Properties predicted by machine learning for real and hypothetical materials:

With ML-DFT (r2SCAN), we obtain for Ba13CaCu3Ge4Pt2 (space group C2/c, monoclinic) an elastic constant (C33) of 35 GPa. Calculations on Mg3Pd4Al (space group I4/mmm) with ML-DFT (r2SCAN) yield an interband ε2 (5 eV) of 4.75.